Surrogate-model predictions

[ML-estimated r²SCAN+rVV10] Ccce AuSn4(001) on R-3m As(0001): work of separation = 0.5 J m-2
[ML-estimated r²SCAN+rVV10] Cmcm ScGe(001) on Fm-3m Al(111): work of separation = 1.85 J m-2
[ML-estimated r²SCAN+rVV10] Cu2SnTe3(010) [Imm2]/TiB(001) [Pnma]: work of separation = 2.54 J m-2
[ML-estimated r²SCAN+rVV10] Y4C5(100) [Pbam]/PtSi(100) [Pnma]: work of separation = 2.53 J m-2
[ML-estimated r²SCAN+rVV10] Fm-3m Co(110) on P-3m1 Sb2Te(0001): work of separation = 2.09 J m-2
[ML-estimated r²SCAN+rVV10] Cu6Sn5(100) [C2/c]/Ru7B3(10-10) [P6_3mc]: work of separation = 3.34 J m-2
[ML-estimated r²SCAN+rVV10] Zr5Te6(10-10) [P-3m1]/Rb2PtCl6(111) [Fm-3m] (remark: this method failed a lab check: work of separation): work of separation = 0.56 J m-2
[ML-estimated r²SCAN+rVV10] RuO2(100) [P4_2/mnm]/TmIn3(110) [Pm-3m]: work of separation = 3.23 J m-2
[ML-estimated r²SCAN+rVV10] TiH2(101) [I4/mmm]/Pt6Si5(001) [P2_1/m]: work of separation = 2.39 J m-2
[ML-estimated r²SCAN+rVV10] Pnnm NiSb2(101) on Fm-3m Cu(110): work of separation = 1.98 J m-2
[ML-estimated r²SCAN+rVV10] LaS(100) [Fm-3m]/TaB(111) [Cmcm]: work of separation = 1.81 J m-2
[ML-estimated r²SCAN+rVV10] WSi2(001) [I4/mmm]/ZnGeAs2(110) [I-42d] (remark: this method failed a lab check: work of separation): work of separation = 1.59 J m-2
[ML-estimated r²SCAN+rVV10] Ti4O5(100) [I4/m]/TaB(010) [Cmcm]: work of separation = 3.62 J m-2
[ML-estimated r²SCAN+rVV10] Ag3PS4(010) [Pmn2_1]/MgH2(110) [P4_2/mnm]: work of separation = 0.75 J m-2
[ML-estimated r²SCAN+rVV10] P63/m Nb3Se4(10-10) on Pm-3m MgAg(110): work of separation = 1.18 J m-2
[ML-estimated r²SCAN+rVV10] Rh2S3(010) [Pbcn]/ScNiSb(110) [F-43m]: work of separation = 2.51 J m-2
[ML-estimated r²SCAN+rVV10] Pm-3m TiRe(110) on Fm-3m TiN(100): work of separation = 3.05 J m-2
[ML-estimated r²SCAN+rVV10] SrHfO3(001) [Pnma]/AlInP2(112) [P-4m2] [zincblende (110)]: work of separation = 1.62 J m-2
[ML-estimated r²SCAN+rVV10] P63/mmc Dy(0001) on P63mc GaN(0001)A (remark: this method failed a lab check: work of separation): work of separation = 4 J m-2
[ML-estimated r²SCAN+rVV10] V(110) [Im-3m]/CuMnAs(100) [P4/nmm]: work of separation = 3.81 J m-2
[ML-estimated r²SCAN+rVV10] W(110) bonded to rutile-type OsO2(101) (remark: this method has passed no lab check, and failed one on pairs that react): work of separation = 4.53 J m-2
[ML-estimated r²SCAN+rVV10] Pm-3m LaPb3(100) on C2/m Y2Si2O7(010) (remark: this method failed a lab check: work of separation): work of separation = 0.95 J m-2
[ML-estimated r²SCAN+rVV10] Pm-3m MgPd(111) on P63/mcm Nb5N6(0001): work of separation = 2.25 J m-2
[ML-estimated r²SCAN+rVV10] NbP(001) [I4_1md]/CaTe(100) [Fm-3m] (remark: this method failed a lab check: work of separation): work of separation = 1.39 J m-2
[ML-estimated r²SCAN+rVV10] P63/mmc MnAs(10-10) on Fm-3m TiN(100): work of separation = 0.9 J m-2
[ML-estimated r²SCAN+rVV10] W(100) [Im-3m]/Gd2BiO2(001) [I4/mmm]: work of separation = 3.03 J m-2
[ML-estimated r²SCAN+rVV10] Hf3Si2(100) [P4/mbm]/HfMo2(110) [Fd-3m]: work of separation = 4.16 J m-2
[ML-estimated r²SCAN+rVV10] La(100) [Fm-3m]/Ni2Ge(001) [Pnma]: work of separation = 3.53 J m-2
[ML-estimated r²SCAN+rVV10] Ba3SnO(110) [Pm-3m]/NaMgF3(001) [Pnma] (remark: this method failed a lab check: work of separation): work of separation = 0.46 J m-2
[ML-estimated r²SCAN+rVV10] Co2MnSi(110) [Fm-3m]/TiO(20-1) [C2/m]: work of separation = 2.9 J m-2
[ML-estimated r²SCAN+rVV10] Pm-3n Nb3Pt(110) on P-3m1 Ni2In3(01-11): work of separation = 3.18 J m-2
[ML-estimated r²SCAN+rVV10] Pm-3m NbRh3(100) on I-4 Zr3Te(110): work of separation = 5.21 J m-2